{"formula": "tetragonal Na2LiCa2F7", "sg": "P-421m", "xc": "ML-r²SCAN shifted to the HSE06 gap", "refractive index at 589 nm (E ⊥ c)": 1.39}
{"formula": "hexagonal AuAlS2", "sg": "P63/mmc", "xc": "ML-r²SCAN shifted to the HSE06 gap", "refractive index at 589 nm (E ⊥ c)": 2.68}
{"formula": "MnZrI6", "sg": "P-31c", "xc": "ML-r²SCAN+U+rVV10 shifted to the HSE06 gap", "refractive index at 589 nm (E ⊥ c)": 2.60}
{"formula": "tetragonal K2CuMnCl6", "sg": "I4/m", "xc": "ML-r²SCAN+U shifted to the HSE06 gap", "refractive index at 589 nm (E ⊥ c)": 2.12}
{"formula": "tetragonal Rb2BiCl5", "sg": "I4mm", "xc": "ML-r²SCAN+rVV10 shifted to the HSE06 gap", "refractive index at 589 nm (E ⊥ c)": 1.87}
{"formula": "FrBiMnCl6", "sg": "P312", "xc": "ML-r²SCAN+U+rVV10 shifted to the HSE06 gap", "refractive index at 589 nm (E ⊥ c)": 1.84}
{"formula": "tetragonal AlSSbO6", "sg": "P42nm", "xc": "ML-r²SCAN+U shifted to the HSE06 gap", "refractive index at 589 nm (E ⊥ c)": 2.02}
{"formula": "rhombohedral RhF3", "sg": "R-3c", "xc": "ML-r²SCAN shifted to the HSE06 gap", "refractive index at 589 nm (E ⊥ c)": 2.21}
{"formula": "VOBr3", "sg": "P-421m", "xc": "ML-r²SCAN+rVV10 shifted to the HSE06 gap", "refractive index at 589 nm (E ⊥ c)": 2.60}
{"formula": "Ba2Ta4NbSbO16", "sg": "P3", "xc": "ML-r²SCAN shifted to the HSE06 gap", "refractive index at 589 nm (E ⊥ c)": 2.14}
{"formula": "tetragonal Ta4Ti2RuO13F6", "sg": "I4122", "xc": "ML-r²SCAN+rVV10 shifted to the HSE06 gap", "refractive index at 589 nm (E ⊥ c)": 2.21}
{"formula": "rhombohedral Sr7Ta6F31", "sg": "R3", "xc": "ML-r²SCAN shifted to the HSE06 gap", "refractive index at 589 nm (E ⊥ c)": 1.68}
{"formula": "trigonal As", "sg": "P3121", "xc": "ML-r²SCAN+rVV10 shifted to the HSE06 gap", "refractive index at 589 nm (E ⊥ c)": 4.64}
{"formula": "CaTa2O6", "sg": "P4/mmm", "xc": "ML-r²SCAN shifted to the HSE06 gap", "refractive index at 589 nm (E ⊥ c)": 2.12}
{"formula": "rhombohedral BaGeSe2", "sg": "R3m", "xc": "ML-r²SCAN+rVV10 shifted to the HSE06 gap", "refractive index at 589 nm (E ⊥ c)": 3.59}
{"formula": "rhombohedral Sr6TbSc(BO3)6", "sg": "R-3", "xc": "ML-r²SCAN shifted to the HSE06 gap", "refractive index at 589 nm (E ⊥ c)": 1.73}
{"formula": "rhombohedral CsSbSe2", "sg": "R-3m", "xc": "ML-r²SCAN shifted to the HSE06 gap+SOC", "refractive index at 589 nm (E ⊥ c)": 4.29}
{"formula": "GaVO4", "sg": "I-4", "xc": "ML-r²SCAN shifted to the HSE06 gap", "refractive index at 589 nm (E ⊥ c)": 1.73}
{"formula": "tetragonal CsNi(CN)2I", "sg": "I4/mmm", "xc": "ML-r²SCAN shifted to the HSE06 gap", "refractive index at 589 nm (E ⊥ c)": 1.90}
{"formula": "trigonal Mg2In2SeS4", "sg": "P-3m1", "xc": "ML-r²SCAN+rVV10 shifted to the HSE06 gap", "refractive index at 589 nm (E ⊥ c)": 2.48}
{"formula": "trigonal BiHgAtO6", "sg": "P-31c", "xc": "ML-r²SCAN+U shifted to the HSE06 gap", "refractive index at 589 nm (E ⊥ c)": 2.82}
{"formula": "BaAlPbH", "sg": "P3m1", "xc": "ML-r²SCAN+rVV10 shifted to the HSE06 gap", "refractive index at 589 nm (E ⊥ c)": 4.93}
{"formula": "trigonal Sr3P2", "sg": "P-3m1", "xc": "ML-r²SCAN+rVV10 shifted to the HSE06 gap", "refractive index at 589 nm (E ⊥ c)": 3.14}
{"formula": "tetragonal Ba3Dy2SnTeO7", "sg": "P-4m2", "xc": "ML-r²SCAN shifted to the HSE06 gap+SOC", "refractive index at 589 nm (E ⊥ c)": 2.21}